At the ML-r2SCAN+rVV10 level, a-Al–B–P–H (10 at.% Al, 25 at.% B, 49 at.% P and 16 at.% H, 2.501 g/cc) (remark: a learned potential made the glass) shows a Young's modulus of 133 GPa.